Formula & Space group & Case & Functional & Remark & Result \\
\hline
As6O13 & P21/m, No. 11 & neutral V_O, in the oxygen-rich limit & ML-r²SCAN & - & energy of formation 1.7 eV \\
(2 0 -1) SnCrO4 surface & C2/m, No. 12 & - & ML-r²SCAN & - & surface energy γ 0.9 J/m² \\
glassy SiAs6Te3 & - & - & ML-r2SCAN+D3 & a learned potential made the glass & estimated electronic band gap ignoring tail states 1.2 eV \\
MoP(10-11) (P-6m2) covered by AlF3(10-14) (R-3c) & - & - & ML-r2SCAN+rVV10 & this method failed a lab check & ideal work of separation (W_sep) 1.0 J/m² \\